Machine-learning estimates, not calculations

film of zirconium dodecaboride (110) on indium niobate (110) / ML-estimated r²SCAN+rVV10 (remark: this method failed a lab check: work of separation) / work of separation: 2.5 J/m2
scandium (0001)/sodium tantalate (001) interface / ML-estimated r²SCAN+rVV10 (remark: this method failed a lab check: a work of adhesion's change between two substrates) / work of separation: 2.5 J/m2
film of Ti5Si4 (001) on copper gallium oxide (01-12) / ML-estimated r²SCAN+rVV10 (remark: this method failed a lab check: work of separation) / work of separation: 1.7 J/m2
film of Ni5Ge3 (110) on thallium (10-10) / ML-estimated r²SCAN+rVV10 / work of separation: 1.7 J/m2